Estimates, from a fitted model

Columns: ML-estimated refractive index n; ML-estimated volume per atom [Å³]
RbBe$_{4}$SbO$_{7}$: 1.71 10.84
Ag$_{1.25}$Li$_{0.75}$C$_{2}$O$_{4}$ [P2$_{1}$/c]: 1.81 11.57
Mg0.0554Ca0.0006Hf0.056Al0.888N: 2.16 10.84
Ba$_{0.3168}$Ca$_{0.0132}$Cd$_{0.541}$Sr$_{0.129}$F$_{2}$: 1.51 15.22
YbAsH$_{5}$CO$_{7}$: 1.61 10.40
KPdGaI6: 2.26 39.4
K5Na2NdF10: 1.37 17.04
Na$_{10}$Cu$_{3}$Cl$_{16}$: 1.59 22.6
NdPbBr5: 2.21 31.2
Al$_{0.76}$Ga$_{0.24}$N: 2.14 10.67
FeMnO3: 2.70 10.22
zirconium nitride fluoride: 2.35 12.38
Tl$_{2}$BaS$_{2}$O$_{14}$H$_{12}$: 1.61 11.77
Mg2MnPb2F12: 1.61 13.18
Be$_{2}$F$_{2}$O$_{3}$RbSc: 1.60 13.32
MgO6P2: 1.58 11.58
Ag$_{3}$Li$_{3}$Ga$_{2}$F$_{12}$: 1.50 12.17
AlInTe2 [I4/mcm]: 3.65 29.9
La$_{0.08}$Ce$_{0.92}$O$_{1.915}$: 2.37 13.57
KCoSi$_{2}$S$_{6}$: 2.17 22.2
Rb$_{4}$PbCl$_{8}$: 1.65 33.7
Ga0.8Sc0.2F3: 1.45 12.58
Sr$_{2}$Hf$_{3}$O$_{8}$: 1.97 13.71
Al$_{1.4}$Ga$_{0.6}$O$_{3}$: 1.80 9.09